| compound | symmetry | system | method | result |
|---|---|---|---|---|
| Ba6CoZr | P-31c | - | ML-r²SCAN | elastic stiffness constant C33 22 GPa |
| Hf2SnSe6 | No. 12 | - | ML-r2SCAN+rVV10 shifted to the HSE06 gap | real part of the complex refractive index at 589 nm 3.6 |
| Cs4CdTe3 | No. 113 | - | ML-r2SCAN + SOC | valence-band spin-splitting coefficient α 0.113 eV Å |
| CaZn2Ga2 | No. 139 | - | ML-r²SCAN | elastic stiffness constant C66 32 GPa |
| Cd6CoNi2F27 | P312 | - | ML-r2SCAN+U | bandgap pressure coefficient α_P -20 meV/GPa |
| Sc5PdAl4 | No. 127 | - | ML-r²SCAN | real permittivity ε′ at 633 nm -2 |
| ScPd3In | No. 15 | - | ML-r²SCAN | elastic stiffness constant C13 96 GPa |
| RbTh6AlGe3O12 | No. 8 | - | ML-r2SCAN+U | bandgap pressure coefficient α_P -11 meV/GPa |
| Mg4Pt2Pd3 | C2/m | - | ML-r²SCAN | ρλ along the worst axis 16 ×10⁻¹⁶ Ω m² |
| MgHg4S5 | I-4m2 | (100) surface | ML-r2SCAN+rVV10 | direction-averaged surface stress (tensile positive) 0.2 N/m |
| VNbMg2Ge4 | P4mm | - | ML-r²SCAN | imaginary dielectric function ε_2 (interband only) at 2 eV 28 |
| CsNa2GdF6 | No. 146 | - | ML-r2SCAN+rVV10 shifted to the HSE06 gap | static refractive index n(0) 1.43 |